Compound	Space group	Functional	ε″ (interband, 1 eV)
Dy₅Se₇	C2/c	ML-r2SCAN	4.6
ZnAu₃	P4/mmm	ML-r2SCAN	19
La₆NAs₃Sn₂	C2/m	ML-r²SCAN+rVV10	12
Pt₂Zn₂Ga	C2/m	ML-r2SCAN	21
Ni9Ru4Pt6Rh2Au12	P4/mmm	ML-r2SCAN	60
Ca₄Ni₃Pt	Pmm2	ML-r2SCAN	24
Y3RhBa2In3	P-62m	ML-r2SCAN	28
Hf₆In₂Ag₂₁IrAu₆	P2/m	ML-r2SCAN	41